Estimated by a model fitted to DFT

## cubic NbN(100)/rock-salt ThP(100) interface
surrogate r2SCAN+rVV10 results
work per unit area to separate the interface into two free surfaces: 1.3 J m⁻²

## P-6m2 WC(10-10) on P4/nmm BaHCl(101)
surrogate r2SCAN+rVV10 results
remark: this method failed a lab check: work of separation
work per unit area to separate the interface into two free surfaces: 0.9 J m⁻²

## tetragonal Ti$_5$Si$_4$(001)/cubic V$_3$Sn(100) interface
surrogate r2SCAN+rVV10 results
work per unit area to separate the interface into two free surfaces: 4.4 J m⁻²

## tetragonal MoO$_2$(001)/orthorhombic Ni$_2$Ge(001) interface
surrogate r2SCAN+rVV10 results
work per unit area to separate the interface into two free surfaces: 2.2 J m⁻²

## rhombohedral Bi(01$\bar{1}$2)/body-centered tetragonal In(101) interface
surrogate r2SCAN+rVV10 results
work per unit area to separate the interface into two free surfaces: 0.8 J m⁻²

## Cmcm InPO4(011) on 4H SiC(11-20)
surrogate r2SCAN+rVV10 results
work per unit area to separate the interface into two free surfaces: 1.4 J m⁻²

## tetragonal CuAlSe$_2$(110)/rhombohedral NaInS$_2$(10$\bar{1}$4) interface
surrogate r2SCAN+rVV10 results
work per unit area to separate the interface into two free surfaces: 0.6 J m⁻²

## tetragonal NbTe$_4$(110)/cubic CaF$_2$(110) interface
surrogate r2SCAN+rVV10 results
remark: this method failed a lab check: work of separation
work per unit area to separate the interface into two free surfaces: 0.2 J m⁻²

## monoclinic CoGe(001)/α-Al(100) interface
surrogate r2SCAN+rVV10 results
work per unit area to separate the interface into two free surfaces: 3.5 J m⁻²

## orthorhombic V$_2$B$_3$(111)/hexagonal WC(10$\bar{1}$0) interface
surrogate r2SCAN+rVV10 results
work per unit area to separate the interface into two free surfaces: 4 J m⁻²

## orthorhombic Ag$_3$Sn(100)/tetragonal FeNi(100) interface
surrogate r2SCAN+rVV10 results
work per unit area to separate the interface into two free surfaces: 2.9 J m⁻²

## cubic InP(110)/orthorhombic LaOS(110) interface
surrogate r2SCAN+rVV10 results
work per unit area to separate the interface into two free surfaces: 0.9 J m⁻²